A machine-learned model estimated all of the following values to approximate the stated functional; they are not calculations or measurements. Some random noise has been added.

For interstitial Nb added to the Ge3V cluster in silicon-I, the interstitial binding energy (relative to the existing neutral cluster and a distant neutral interstitial, positive if bound) expected from ML-estimated HSE06 is about 2.5 eV.
Entry for the (Cᵢ + Pdᵢ) complex in zinc-blende SiGe (an ordered alloy): ML-estimated HSE06 association energy (positive if bound) for neutral pair from neutral constituents = about 1.5 eV.
Evaluating the full dissociation energy (cost of separating the cluster into a vacancy and individual dopants, all neutral) for the Be2As2V cluster in diamond-cubic Ge with ML-estimated HSE06 gives 4.7 eV.
We report the ML-estimated HSE06 association energy (isolated defects minus complex) for neutral pair from neutral constituents for B on Si's site next to interstitial Ag in zinc-blende SiGe (F-43m, an ordered alloy) as about 1.10 eV.
With the ML-estimated HSE06 functional, the complex binding energy (energy cost of separating the pair) for neutral pair from neutral constituents for the scandium–palladium complex (Sc_{Si}–Pd_{i}) in zinc blende Si0.5Ge0.5 (F-43m, ordered alloy structure) works out to 1.8 eV.
Next is the (F_Si–F_i) defect complex in Si, where ML-estimated HSE06 puts the complex binding energy (positive means attraction) for neutral defects at about 3.0 eV.
We report the ML-estimated HSE06 complex binding energy (neutral defects, positive = bound) for a Re–Fe defect pair (Re_Ge–Fe_Ge) in zinc-blende SiGe (ordered alloy phase) as 0.54 eV.
The binding energy (neutral defects, positive means attraction) that ML-estimated HSE06 assigns to a complex of an interstitial Ru atom and substitutional Ge in Si-I is about 0.2 eV.
